Neural-network predictions (not calculations).

With ML-r²SCAN+rVV10, we obtain for Ga4SbAs3 (space group I-4m2) an estimated E_gap of 0.56 eV.
With ML-r²SCAN+rVV10, we obtain for tetragonal MgTl₂GeSe₄ (space group I-42m) an estimated E_gap of 0.85 eV.
Calculations on tetragonal In₃YLa₂ (space group P4/mmm) with ML-r²SCAN yield an estimated E_gap of 0.00 eV.
Calculations on orthorhombic AuYBaTe₂Se (space group Cmcm) with ML-r²SCAN+rVV10 yield an estimated E_gap of 0.98 eV.
Calculations on SnGe11N16 (space group Pm) with ML-r²SCAN yield an estimated E_gap of 2.25 eV.
Calculations on monoclinic SrIBr (space group C2/m) with ML-r²SCAN+rVV10 yield an estimated E_gap of 4.48 eV.
With ML-GGA-PBEsol, we obtain for orthorhombic Al₂RhPd (space group Cmcm) an estimated E_gap of 0.00 eV.
Calculations on monoclinic AuCa₇Sr₈O₁₆ (space group C2/m) with ML-B3LYP yield an estimated E_gap of 2.09 eV.